Values estimated by a neural network for real and hypothetical materials (not first-principles results).

Formula	Space group	Method	Volume-specific absorption cross-section σ_abs/V of a small sphere in H₂O (400–700 nm) [μm²/μm³]
Pd3Pt2Zn	P4/mmm	ML-DFT-r2SCAN	15.9
Ag7 Pd2 Sr3	R-3m	ML-DFT-r2SCAN	35.7
Ca2 Ga3 In1 Mg4	P-4m2	ML-DFT-r2SCAN	16.3
Ag1 Pt4	R-3m	ML-DFT-r2SCAN	14.0
Ag3 Sc1 V12	P4/mmm	ML-DFT-r2SCAN	11.4
As7 Mo6 Ni16	Fm-3m	ML-DFT-r2SCAN	13.0
Ac2 Ce3 Ir13	P2/m	ML-DFT-r2SCAN	12.1
Ca2 Rh9 Y1	R-3m	ML-DFT-r2SCAN	13.7
Ca2 Ru1 Zn1	P2_1/m	ML-DFT-r2SCAN	20.4
Ba2Pd2Zn	R-3m	ML-r²SCAN+rVV10	27.0
Bi3 O12 Ra4 Sr1	Pmm2	ML-DFT-r2SCAN	5.63
Ag1 Pd3 Sn12	P4/mmm	ML-DFT-r2SCAN	9.1
HfCo4Ge6	I-42m	ML-DFT-r2SCAN	9.1
Ba6 Pd1 Pt5	Cmmm	ML-DFT-r2SCAN	15.1
As3 Ir6 Mo10 Pt3 Ru3	Pnma	ML-DFT-r2SCAN	7.82
Y9Mg20Ag3Te2	C2/m	ML-DFT-r2SCAN	22.0
Ir4 La1 Si4 Y1	P4/mmm	ML-DFT-r2SCAN	16.0
Au11 Ca1 Cu1	C2	ML-DFT-r2SCAN	26.6
Cu2 Ga1 In2	P-3m1	ML-DFT-r2SCAN	7.84
Cu2 Pd1 Ta1	P4/mmm	ML-DFT-r2SCAN	15.0
In1 Ni2 Si1 Y1	P4/nmm	ML-DFT-r2SCAN	21.3
Y6Zn5Cu48NiPt9	Cm	ML-DFT-r2SCAN	19.0
Sr2AgGe4O3	P-4m2	ML-DFT-r2SCAN	21.2
B4 Ba1 Rh4	P4_2/n	ML-DFT-r2SCAN	14.1
Ca7In14Ga32Ag2S	Pmma	ML-DFT-r2SCAN	9.00
Nb1 Pt1 Sc1	P6_3/mmc	ML-DFT-r2SCAN	14.1
ordered Mg7In0.5Al0.5	P4/mmm	ML-DFT-r2SCAN	5.51
P1 Ti1 Y2	Cmcm	ML-DFT-r2SCAN	18.3
Mo19 S32	R3m	ML-r²SCAN+rVV10	7.53
ScZn11Ga	C2/m	ML-DFT-r2SCAN	7.08
Ca4Ge2Pd2Rh5	I4/m	ML-DFT-r2SCAN	19.8
Hf1 Pt1 Ti4	P4/mmm	ML-DFT-r2SCAN	16.1